{"compound": "rhombohedral Ta₂Al₅Co₆", "space_group": "R-3m, #166", "system": "neutral aluminum vacancy (V_Al), aluminum chemical potential at its upper limit", "method": "ML-r2SCAN meta-GGA", "formation enthalpy [eV]": 2.62}
{"compound": "tetragonal Co₃Rh₃Al₂", "space_group": "P4/mmm, #123", "system": "neutral aluminum vacancy (V_Al), aluminum chemical potential at its upper limit", "method": "ML-r2SCAN meta-GGA", "formation enthalpy [eV]": 3.31}
{"compound": "orthorhombic Ca₂YRhO₅", "space_group": "Ima2, #46", "system": "neutral calcium vacancy (V_Ca), calcium chemical potential at its upper limit", "method": "ML-r2SCAN+U", "formation enthalpy [eV]": 6.20}
{"compound": "stannite-type copper magnesium tin sulfide", "system": "neutral copper vacancy (V_Cu), copper chemical potential at its upper limit", "method": "ML-r2SCAN meta-GGA", "formation enthalpy [eV]": 0.72}
{"compound": "orthorhombic Ba₂InSnS₅", "space_group": "Cmc2₁, #36", "system": "neutral indium vacancy (V_In), indium chemical potential at its upper limit", "method": "ML-r2SCAN+rVV10", "formation enthalpy [eV]": 1.92}
{"compound": "stannite copper iron tin sulphide", "system": "neutral tin vacancy (V_Sn), tin chemical potential at its upper limit", "method": "ML-r2SCAN meta-GGA", "formation enthalpy [eV]": 2.67}
{"compound": "Ba3MgSb2O9", "space_group": "P-3m1", "system": "neutral Mg vacancy, Mg-rich", "method": "ML-r2SCAN meta-GGA", "formation enthalpy [eV]": 9.62}
{"compound": "rhombohedral Ag₂Cr₃TaS₈", "space_group": "R-3m, #166", "system": "neutral silver vacancy (V_Ag), silver chemical potential at its upper limit", "method": "ML-r2SCAN+rVV10", "formation enthalpy [eV]": 0.90}
{"compound": "tetragonal lead zirconate titanate 50/50 (Pb₂ZrTiO₆)", "space_group": "P4mm, #99", "system": "neutral oxygen vacancy (V_O), oxygen chemical potential at its upper limit", "method": "ML-r2SCAN+rVV10", "formation enthalpy [eV]": 5.34}
{"compound": "tetragonal Sr₄SBr₆", "space_group": "P4₂/nmc, #137", "system": "neutral bromine vacancy (V_Br), bromine chemical potential at its upper limit", "method": "ML-r2SCAN+rVV10", "formation enthalpy [eV]": 4.30}
{"compound": "cubic Co₃NiGe₈", "space_group": "Pm-3m, #221", "system": "neutral germanium vacancy (V_Ge), germanium chemical potential at its upper limit", "method": "ML-r2SCAN meta-GGA", "formation enthalpy [eV]": 1.05}
{"compound": "monoclinic Ag₅SbTe₆", "space_group": "C2/m, #12", "system": "neutral tellurium vacancy (V_Te), tellurium chemical potential at its upper limit", "method": "ML-r2SCAN+rVV10", "formation enthalpy [eV]": 0.80}
{"compound": "trigonal VSiTe₃", "space_group": "P-31m, #162", "system": "neutral silicon vacancy (Vac_Si), silicon chemical potential at its upper limit", "method": "ML-r2SCAN+rVV10", "formation enthalpy [eV]": 1.63}
{"compound": "tetragonal BaGe₂As₂", "space_group": "P4₂mc, #105", "system": "neutral arsenic vacancy (V_As), arsenic chemical potential at its upper limit", "method": "ML-r2SCAN+rVV10", "formation enthalpy [eV]": 1.89}
{"compound": "CrTa2O7", "space_group": "I-4m2", "system": "neutral O vacancy, O-rich", "method": "ML-r2SCAN meta-GGA", "formation enthalpy [eV]": 1.99}
{"compound": "rhombohedral Rb₂Sn₃N₆Cl₂O₂₆", "space_group": "R-3m, #166", "system": "neutral oxygen vacancy (V_O), oxygen chemical potential at its upper limit", "method": "ML-r2SCAN+rVV10", "formation enthalpy [eV]": 0.92}
{"compound": "orthorhombic AuAlSe₂", "space_group": "Ibam, #72", "system": "neutral gold vacancy (V_Au), gold chemical potential at its upper limit", "method": "ML-r2SCAN+rVV10", "formation enthalpy [eV]": 0.89}
{"compound": "Rb3SrAc3Te7S3", "space_group": "R-3m", "system": "neutral Te vacancy, Te-rich", "method": "ML-r2SCAN+rVV10", "formation enthalpy [eV]": 0.41}
{"compound": "hexagonal SrCu₃O₄", "space_group": "P-62c, #190", "system": "neutral oxygen vacancy (V_O), oxygen chemical potential at its upper limit", "method": "ML-r2SCAN meta-GGA", "formation enthalpy [eV]": 2.51}
{"compound": "rhombohedral Sc₆Zn₃B₄O₄", "space_group": "R-3, #148", "system": "neutral oxygen vacancy (V_O), oxygen chemical potential at its upper limit", "method": "ML-r2SCAN meta-GGA", "formation enthalpy [eV]": 6.67}
{"compound": "orthorhombic calcium indium sulfide (CaIn₂S₄)", "space_group": "Imma, #74", "system": "neutral calcium vacancy (V_Ca), calcium chemical potential at its upper limit", "method": "ML-r2SCAN+rVV10", "formation enthalpy [eV]": 7.20}
{"compound": "monoclinic Ca₂FeNpO₆", "space_group": "P2₁/c, #14", "system": "neutral calcium vacancy (V_Ca), calcium chemical potential at its upper limit", "method": "ML-r2SCAN+U", "formation enthalpy [eV]": 7.28}
{"compound": "monoclinic ordered Hg₀.₅Cd₀.₅S₂", "space_group": "P2₁/c, #14", "system": "neutral sulfur vacancy (V_S), sulfur chemical potential at its upper limit", "method": "ML-r2SCAN meta-GGA", "formation enthalpy [eV]": 0.45}
{"compound": "trigonal strontium zinc niobate (Sr₃ZnNb₂O₉)", "space_group": "P-3m1, #164", "system": "neutral oxygen vacancy (V_O), oxygen chemical potential at its upper limit", "method": "ML-r2SCAN meta-GGA", "formation enthalpy [eV]": 5.74}